ML-r2SCAN meta-GGA gives Rb2TeN2 (Cmc2_1, No. 36) an ε_elec from r2SCAN of 3.6.
ML-r2SCAN meta-GGA gives Ti5Zr10GeO32 (P2_1, No. 4) an ε_elec from r2SCAN of 5.3.
ML-r2SCAN meta-GGA gives HgMg3Se4 (P312, No. 149) an ε_elec from r2SCAN of 5.4.
ML-r2SCAN meta-GGA gives ScIn3N4 (Cm) an ε_elec from r2SCAN of 6.9.
ML-r2SCAN meta-GGA gives Zr4YBaN7 (P6_3mc, No. 186) a high-frequency relative permittivity of 8.
ML-r2SCAN meta-GGA predicts that HgSr2O3 (C2/c, No. 15) has an ε_elec from r2SCAN of 4.1.
ML-HSE06 hybrid DFT gives BeCdO2 (P-3, No. 147) a high-frequency relative permittivity of 3.8.
ML-r2SCAN meta-GGA predicts that InDy3S6 (R3, No. 146) has a high-frequency relative permittivity of 6.4.
ML-r2SCAN+U and HSE06 predicts that RbCr(CO3)2 (R-3) has a high-frequency relative permittivity of 2.8.
ML-r2SCAN meta-GGA predicts that Si17H17Se23 (P1, No. 1) has an ε_elec from r2SCAN of 4.3.
ML-HSE06 hybrid DFT gives NaHgInS3 (I-42d) a high-frequency relative permittivity of 5.0.
ML-r2SCAN meta-GGA predicts that CrCaN3 (P1, No. 1) has an ε_elec from r2SCAN of 12.
ML-r2SCAN+U and HSE06 predicts that NiNbTaO6 (C2/m, No. 12) has a high-frequency relative permittivity of 4.8.
ML-r2SCAN meta-GGA gives BaLi4Sb2 (R-3m, No. 166) an ε_elec from r2SCAN of 8.
ML-HSE06 hybrid DFT predicts that Sr2LaAgTi4O12 (I4/mmm) has a high-frequency relative permittivity of 5.3.
ML-HSE06 hybrid DFT predicts that MnCrO4·Ca2O (C2/c, No. 15) has a high-frequency relative permittivity of 4.5.
ML-HSE06 hybrid DFT gives Ti2ZrO6 (Pnma, No. 62) a high-frequency relative permittivity of 5.3.
ML-r2SCAN meta-GGA gives BaHfS3 (Pnma) an ε_elec from r2SCAN of 7.5.
ML-HSE06 hybrid DFT gives W6Lu3K3S8O16 (P-1, No. 2) a high-frequency relative permittivity of 3.7.
ML-r2SCAN meta-GGA predicts that TaMgPrO5 (C2/m, No. 12) has a high-frequency relative permittivity of 3.9.
ML-HSE06 hybrid DFT gives FrNF4 (I4_1/amd, No. 141) a high-frequency relative permittivity of 2.0.
ML-r2SCAN meta-GGA gives Al4Se9 (P4_2/mnm, No. 136) an ε_elec from r2SCAN of 6.9.
ML-HSE06 hybrid DFT gives Pd2NiK2O6 (C2/m, No. 12) a high-frequency relative permittivity of 5.0.
ML-HSE06 hybrid DFT gives HfY2O5 (Cmcm, No. 63) a high-frequency relative permittivity of 3.4.
ML-r2SCAN and r2SCAN+rVV10 gives Rb3Be2PoTe4Se9 (C2/c) a high-frequency relative permittivity of 9.
ML-HSE06, on the structure from r2SCAN+U predicts that Ba2NiO6H6 (P2_1/c, No. 14) has a high-frequency relative permittivity of 3.0.
ML-r2SCAN meta-GGA predicts that Sr3Al2O9B2 (P-3m1, No. 164) has an ε_elec from r2SCAN of 2.8.
ML-HSE06 hybrid DFT predicts that V3Si6P4O20 (I-4, No. 82) has a high-frequency relative permittivity of 2.7.
ML-r2SCAN meta-GGA predicts that GaCo2Ta2Sb (I-42d, No. 122) has a high-frequency relative permittivity of 20.
ML-HSE06 hybrid DFT gives Cu2Cd2ZnB2S7 (P1, No. 1) a high-frequency relative permittivity of 5.8.
ML-HSE06 hybrid DFT predicts that Mg2Nb2ZnS6 (Pca21) has a high-frequency relative permittivity of 9.
ML-HSE06 hybrid DFT predicts that Li2CoI4 (I-42m) has a high-frequency relative permittivity of 3.4.